# Approximate values from a learned model for real and hypothetical materials

Hg2MnF6 [R3] by ML-r²SCAN+U and HSE06 → maximum piezoelectric coupling k² for the thickness mode 1.31 %
Cu4(PO4)3 [P-1, No. 2] by ML-PBEsol+U → total integrated IR intensity 15367 km/mol
amorphous Sn28Si72 by ML-r²SCAN+rVV10 (remark: a learned potential made the glass) → average bond length 2.570 angstrom
YHf2N3 [I4/mmm, No. 139] by ML-DFT-r2SCAN → L* value 92.5
Au2InHg2 [P21/m, No. 11] by ML-DFT-r2SCAN → energy of the lowest-lying plasmon 9.1 eV
OsIr2As2 [P4/nmm] by ML-DFT-r2SCAN → elastic tensor component C13 165 GPa
C12H14AgN3O3Cr [Pc, No. 7] by ML-r²SCAN+rVV10 → electron DOS mass mde 9.6 mₑ
La8Al2Fe14PdAu2 [P31m, No. 157] by ML-DFT-r2SCAN → imaginary part of the dielectric constant due to interband transitions at 1.5 eV 27.4
SmZn2Al2 [I4/mmm, No. 139] by ML-DFT-r2SCAN → imaginary part of the dielectric constant due to interband transitions at 1.25 eV 28.0
Cd2ZnS3 [Pnma] by ML-r²SCAN+rVV10 → elastic tensor component C12 49 GPa
Tl5Se2Cl [I4/mcm, No. 140] by ML-r²SCAN+rVV10 → K/G 2.08
AsTe [P-1, No. 2], 300 K by ML-r²SCAN+rVV10 → lattice thermal conductivity 0.83 W/m-K
GaTeI [Pnma], Ti on Ga's site by ML-r²SCAN+rVV10, against HSE06's band edges → ionization energy of the deepest defect level, measured from the nearer band edge 0.93 eV
PtV4N3 [P63/mmc, No. 194] by ML-DFT-r2SCAN → imaginary part of the dielectric constant due to interband transitions at 0.75 eV 66
Rb2LiHgF6 [I4/mmm, No. 139] by ML-r²SCAN shifted to the HSE06 gap → optical anisotropy Δn in the long-wavelength limit 0.225
Yb3NiPdAuZn3 [P-6] by ML-DFT-r2SCAN → imaginary part of the dielectric constant due to interband transitions at 3 eV 8.5
Hf2Pd2AlTe [I-42d, No. 122] by ML-DFT-r2SCAN → refractive index (RI) 4.29
HgSr3O4 [P21/m, No. 11] by ML-DFT-r2SCAN → F_vib including zero-point energy at 298 K -4 meV/atom
amorphous 32.5In2O3-34.4GeO2-18.5ZnO-14.6TiO2 (mol%) by ML-r²SCAN+rVV10 (remark: a learned potential made the glass) → average bond length 2.031 angstrom
SrAg4Zn [P-6m2] by ML-DFT-r2SCAN → N(EF) 0.381 per eV per atom
NaAlNiWO6 [P21, No. 4] by ML-r²SCAN+U and HSE06 → refractive index anisotropy (Δn) 0.087
MoNb2Ru [F-43m, No. 216] by ML-DFT-r2SCAN → abs. cross section per particle volume (small sphere in water, 400–700 nm) 8.22 μm²/μm³
Ba3Li3Zn2In3Ge4 [C2/m] by ML-DFT-r2SCAN → reflectivity at the dip wavelength 46.8 %
CsBa3Cu3P3 [R3m] by ML-r²SCAN+rVV10 → solar-weighted absorptance of an optically thick sample 68.0 %